Surrogate-model predictions

With estimated HSE06, we obtain for N on O's site next to Sc on Hf's site in monoclinic HfO2 (remark: shallow levels aren't counted) a transition level below conduction band (+1/-2) of 3.57 eV.